Rough figures, taken from calculations and perturbed at random

Si on In's site next to Sn on In's site in bixbyite In2O3 [Ia-3] was studied in approximate HSE, where its E_b (isolated defects minus complex) for Si_In^{+} + Sn_In^{+} → (Si_In–Sn_In)^{2+} equals -0.36 eV.

Within approximate HSE, Sb on Si's site next to Sb on Si's site in diamond cubic Si [Fd-3m] is found to have an E_b (isolated defects minus complex) for neutral defects of -0.64 eV.

The F_O–V_O complex in sinoite (disilicon dinitride oxide) was studied in approximate HSE, where its E_b (isolated defects minus complex) for F_O^{+} + V_O^{0} → (F_O–V_O)^{+} equals -0.23 eV.

Within approximate r²SCAN, Br_i migration in tetragonal stannous oxide (q = -1) (remark: The lowest form's or the saddle's largest moves, in the smaller cell and then in HSE06, add up to over 0.8 Å, so HSE06's value is less sure) is found to have a barrier to migration along the (0 0 1) plane of 0.23 eV.